Estimates, from a fitted model

# ML-estimated melting point [K]; ML-estimated thermal conductivity [W m⁻¹ K⁻¹]; ML-estimated formation enthalpy [eV/atom]; ML-estimated Debye temperature [kelvins]; ML-estimated Young's modulus [GPa]
K9Tb3BI21 = 788, 0.407, -1.50, 120, 15.2
chlorine monofluoride = 176, 1.77, -0.50, 170, 12.8
Zr0.18Y0.82Br3.23 = 873, 0.75, -2.03, 150, 20.7
Ca2NiF6 = 1514, 3.43, -3.54, 480, 105
Tl3NdCl6 = 755, 0.375, -1.70, 140, 25.0
KCs2ScF6 = 1213, 1.13, -3.60, 260, 45.4
RbLi2CaGa2Cl11 = 629, 0.77, -1.91, 200, 19.6
Ba3GaN3 = 1242, 1.52, -0.73, 240, 66
Tl3TbH6 = 628, 6.6, -0.08, 160, 32.0
Sr2BiPO6 = 1541, 1.24, -2.69, 320, 88
EuGdSe3 = 1648, 1.27, -2.02, 210, 70
KB3Ru2Cl4O7 = 864, 3.41, -1.73, 260, 39.1
CeLa3 (space group Pm-3m) = 1092, 9.8, -0.04, 130, 36.5
Ti1.4Cu0.6 = 1265, 21.6, -0.07, 390, 140
LaAu4B12 = 1900, 24.9, -0.17, 460, 235
Be13Au = 1689, 68, -0.03, 810, 264